Neural-network predictions for known or invented materials (not first-principles results).

formula, symmetry, system, functional, remark, result
cubic PtCo, Pm-3m, (110) slab, an ML model of the study of adsorption in HSE06+D4 (starting from r2SCAN's structures), -, energy of adsorption of hydrogen from D4-corrected HSE06 -0.64 eV
orthorhombic LaAl3Te6, I222, (010) slab, ML-r2SCAN+rVV10, -, ionization potential 5.63 eV
cubic LiRhCu2, Fm-3m, (100) slab, ML-r²SCAN, -, vacuum work function 3.86 eV
FeAl(GaO3)2, R-3, -, ML-r2SCAN+U and HSE06, -, ε(0) 15.1
glassy Sn0.41Zn0.36Y0.23O1.52, -, -, ML-r2SCAN+rVV10, a learned potential made the glass, ΔEf -2.19 eV/atom
RuAsTe, P21, Sb on Te's site, ML-r2SCAN with HSE06 band edges, further charges may be stable, (0/−) defect level above the top of the valence band 0.00 eV
triclinic Ge7H14Br4OS, P-1, -, ML-r2SCAN+rVV10, -, CBM effective mass 1.32 m_e
monoclinic LiMn3(HAsO4)2(AsO4), C2/c, -, ML-r2SCAN+U, -, hole effective mass 12.2 m_e